Estimated by a model fitted to DFT

Crystal, Space group, Case, Theory, Remark, Transition level above valence band (-2/-4) [eV]
HfZrO4, Pc, "complex of In on the Zr site and P at a Hf site, an ordered alloy", ML-predicted HSE06, shallow levels aren't counted, 5.09